Rough figures, taken from calculations and perturbed at random.

Approximate HSE06 predicts the binding energy (positive if they attract) (B_Si(-1) + Si_N(+1) → B_Si–Si_N(0)) for B on Si's site next to Si on N's site in β-Si3N4 (P63/m) (remark: B_Si–Si_N(0) can rearrange into a lower defect; B_Si–Si_N can rearrange into a lower defect) to be 1.73 eV.
The approximate HSE06 functional places the binding energy (positive if they attract) (Fermi level at the conduction band's bottom) for the N-F pair ($\mathrm{N_{i}}$–$\mathrm{F_{O}}$) in monoclinic HfO$_{2}$ (remark: F_O–N_i(-2) can rearrange into a lower defect; F_O–N_i can rearrange into a lower defect; N_i(-3) can rearrange into a lower defect; the host may rearrange around N_i(-3); N_i can rearrange into a lower defect) at about 1.42 eV.
The approximate PBE0 functional places the binding energy (positive if they attract) (Al_Hf(-1) + Ti_Hf(-2) → Al_Hf–Ti_Hf(-3)) for the Ti-Al pair ($\mathrm{Ti_{Hf}}$–$\mathrm{Al_{Hf}}$) in ordered Hf$_{0.5}$Zr$_{0.5}$O$_{2}$ (Pc, #7, an ordered alloy) (remark: Al_Hf–Ti_Hf can rearrange into a lower defect) at about -0.1 eV.
Note on the vacancy-C pair ($\mathrm{V_{O}}$–$\mathrm{C_{Si}}$) in α-quartz O$_{2}$Si (remark: some electrons of C_Si–v_O(-3) may be the host's own; C_Si–v_O(-3) may not be converged; some electrons of C_Si(-2) may be the host's own; the host may rearrange around C_Si(-2)): binding energy (positive if they attract) (C_Si(-2) + v_O(-1) → C_Si–v_O(-3)) with approximate PBE0 is 1.7 eV.
If approximate HSE06 is used for the Be-Ca pair ($\mathrm{Be_{i}}$–$\mathrm{Ca_{Ga}}$) in alpha-GaN, the resulting binding energy (positive if they attract) (Ca_Ga(-1) + Be_i(+2) → Ca_Ga–Be_i(+1)) is about 1.59 eV.
Question: For the Hf-Ge pair ($\mathrm{Hf_{Al}}$–$\mathrm{Ge_{Al}}$) in wurtzite AlN, what is the binding energy (positive if they attract) (Ge_Al(+1) + Hf_Al(+1) → Ge_Al–Hf_Al(+2)) in approximate r2SCAN? Answer: -0.59 eV.
Note that the approximate r2SCAN binding energy (positive if they attract) (v_Ge(0) + v_O(+1) → v_Ge–v_O(+1)) for an oxygen–germanium divacancy ($\mathrm{V_{O}}$–$\mathrm{V_{Ge}}$) in alpha-quartz GeO$_{2}$ (P3$_{1}$21, #152) (remark: v_Ge–v_O can rearrange into a lower defect; v_Ge can rearrange into a lower defect) is about 4.19 eV.
The approximate r2SCAN value of the binding energy (positive if they attract) (Ti_Si(0) + H_i(-1) → Ti_Si–H_i(-1)) for the H-Ti pair ($\mathrm{H_{i}}$–$\mathrm{Ti_{Si}}$) in 4H-CSi is about 0.69 eV.
Applied to Mg on Si's site next to P on C's site in 4H-SiC (P63mc), approximate HSE06 gives the binding energy (positive if they attract) (Mg_Si(-1) + P_C(+1) → Mg_Si–P_C(0)) as about 1.06 eV.
What does approximate PBE0 give for the binding energy (positive if they attract) (Sn_Hf(0) + v_O(+2) → Sn_Hf–v_O(+2)) of the vacancy-Sn pair ($\mathrm{V_{O}}$–$\mathrm{Sn_{Hf}}$) in monoclinic HfO$_{2}$? 0.48 eV.
The approximate PBE0 data give the binding energy (positive if they attract) (Ag_Zn(0) + v_Zn(-1) → Ag_Zn–v_Zn(-1)) for the vacancy-Ag pair ($\mathrm{V_{Zn}}$–$\mathrm{Ag_{Zn}}$) in zincite (OZn) as about 0.81 eV.
Question: For Li on Ga's site next to N on O's site in beta-Ga2O3 (C2/m), what is the binding energy (positive if they attract) (Li_Ga(-2) + N_O(-1) → Li_Ga–N_O(-3)) in approximate r2SCAN? Answer: -2.13 eV.
Modelling the W-C pair ($\mathrm{W_{Hf}}$–$\mathrm{C_{O}}$) in ordered Hf$_{0.5}$Zr$_{0.5}$O$_{2}$ (Pc, #7, an ordered alloy) (remark: the host may rearrange around C_O–W_Hf(+8); C_O–W_Hf(+8) may not be converged; the host may rearrange around C_O(+6); C_O(+6) may not be converged) with approximate r2SCAN, one finds that the binding energy (positive if they attract) (C_O(+6) + W_Hf(+2) → C_O–W_Hf(+8)) is about -0.6 eV.
When a zirconium–oxygen divacancy ($\mathrm{V_{Zr}}$–$\mathrm{V_{O}}$) in monoclinic O$_{2}$Zr (P2$_{1}$/c, #14) (remark: v_Zr can rearrange into a lower defect) is treated with approximate r2SCAN, the binding energy (positive if they attract) (v_O(+2) + v_Zr(-4) → v_O–v_Zr(-2)) is about 3.3 eV.
For the vacancy-O pair ($\mathrm{V_{Si}}$–$\mathrm{O_{C}}$) in 4H-CSi (P6$_{3}$mc, #186) (remark: v_Si can rearrange into a lower defect), we find the approximate HSE06 binding energy (positive if they attract) (O_C(+1) + v_Si(-1) → O_C–v_Si(0)) to be about 4.9 eV.
System: the H-Al pair ($\mathrm{H_{i}}$–$\mathrm{Al_{Si}}$) in sinoite (N$_{2}$OSi$_{2}$); functional: approximate HSE06; binding energy (positive if they attract) (Al_Si(-1) + H_i(-1) → Al_Si–H_i(-2)): -0.94 eV.
For the vacancy-Ti pair ($\mathrm{V_{O}}$–$\mathrm{Ti_{Hf}}$) in monoclinic HfO$_{2}$ (P2$_{1}$/c, #14), the binding energy (positive if they attract) (Ti_Hf(-1) + v_O(+1) → Ti_Hf–v_O(0)) at the approximate HSE06 level of theory is about 0.17 eV.
Based on approximate HSE06, the binding energy (positive if they attract) (As_Si(+1) + Ga_Si(-1) → As_Si–Ga_Si(0)) for the Ga-As pair ($\mathrm{Ga_{Si}}$–$\mathrm{As_{Si}}$) in zinc-blende Si$_{0.5}$Ge$_{0.5}$ (an ordered alloy) (remark: As_Si–Ga_Si(0) can rearrange into a lower defect) is estimated at about 0.05 eV.
